{"compound": "Au4PtY4(012)", "space_group": "Immm", "method": "ML-r²SCAN", "γ_surf [J/m^2]": 1.08}
{"compound": "AlHf4Si7(100)", "space_group": "I-4m2", "method": "ML-r²SCAN", "γ_surf [J/m^2]": 1.84}